The (010) surface of ScGa(BS3)2 in Cc was studied in ML-r²SCAN, where its ionization potential equals 6.38 eV.
Within ML-r²SCAN, ZrSr3Ge2O9 in P2_1 is found to have an electronic permittivity by r2SCAN of 3.41.